Calculated results with some random noise added

approximate HSE predicts that a titanium–nitrogen defect pair (Ti_Hf–Nᵢ) in monoclinic HfO₂ [P2₁/c] (remark: Ti_Hf–N_i can rearrange into a lower defect) has a (+3/+2) CTL above the VBM of 1.29 eV.